Estimates for ideal, clean interfaces

CaF2-type NiSi2(110)/α-Ga(001) interface / surrogate r²SCAN+rVV10 / work of separation 1.55 J/m²
tetragonal Ta2Ni(101)/tetragonal Nb3B2(100) interface / surrogate r²SCAN+rVV10 / work of separation 4.75 J/m²
Fm-3m Ni(110) on P63/mmc Os(10-11) / surrogate r²SCAN+rVV10 / work of separation 5.3 J/m²
tetragonal ZrAl3(001)/rutile-type IrO2(110) interface / surrogate r²SCAN+rVV10 / work of separation 4.17 J/m²
Pm-3m LaCd(100) on Pm-3m NdCd(111) / surrogate r²SCAN+rVV10 / work of separation 1.96 J/m²
Fm-3m AcH2(111) on F-43m BeS(111)B / surrogate r²SCAN+rVV10 (remark: this method failed a lab check: work of separation) / work of separation 1.06 J/m²
cementite-type Cr3C(010)/rhombohedral Sb(0001) interface / surrogate r²SCAN+rVV10 / work of separation 3.01 J/m²
P2/c ScTaO4(010) on F-43m BeSe(110) / surrogate r²SCAN+rVV10 / work of separation 0.9 J/m²
P6/mmm FeSn(0001) on C2/m CuNbO3(021) / surrogate r²SCAN+rVV10 (remark: this method failed a lab check: work of separation) / work of separation 1.41 J/m²
Pm-3m MgAu(111) on I4mm BaSrTi2O6(110) [perovskite (100)] / surrogate r²SCAN+rVV10 (remark: this method failed a lab check: work of separation) / work of separation 1.74 J/m²
P21/m NbSe3(001) on I4/mcm Ba3SiO5(001) / surrogate r²SCAN+rVV10 (remark: this method failed a lab check: work of separation) / work of separation 0.64 J/m²
cubic KHgF3(110)/trigonal SrMg2N2(0001) interface / surrogate r²SCAN+rVV10 / work of separation 1.84 J/m²